All values below are estimates from a machine-learned model of what the named method would give, not calculations or measurements. Some random noise has been added.

[surrogate HSE] The binding energy of the complex (energy released on pairing) for neutral defects for bismuth incorporated on the gallium sublattice neighboring phosphorus incorporated on the arsenic sublattice (BiGa–PAs) in cubic GaAs is 0.6 eV.
Surrogate HSE puts the binding energy (positive if they attract) (between neutral defects) for the Sc_i–Pt_Cu pair in cuprite (Cu2O) at about 1.5 eV.
The entry for a Cd–Ti defect pair (CdGe–TiGe) in α-quartz germanium dioxide records the surrogate HSE pair binding energy (> 0 is attractive) for neutral defects as 0.92 eV.
System: a vacancy of Sr next to interstitial vanadium in tetragonal SrTiO3 (I4/mcm); functional: surrogate HSE; binding energy (positive if they attract) (between neutral defects): 5.8 eV.
For a copper interstitial paired with an aluminum interstitial (Cuᵢ–Alᵢ) in tetragonal tin monoxide, the surrogate HSE binding energy of the complex for neutral pair from neutral constituents (positive = bound) is 0.0 eV.
The surrogate HSE data give the binding energy of the complex for neutral pair from neutral constituents (positive = bound) for substitutional Mo on the Cd site complexed with substitutional Be on the Cd site in zincblende CdTe (#216) as 0.6 eV.
For a complex of a ruthenium dopant on a tungsten site and an interstitial ruthenium atom in 2H-WSe2 (P63/mmc), the binding energy (positive if they attract) (between neutral defects) expected from surrogate HSE is 1.1 eV.
Turning to a vacancy of O next to P on Ga's site in InGaZnO4 (P2/m, an ordered alloy), the surrogate HSE binding energy (positive = bound) for neutral defects amounts to -0.01 eV.
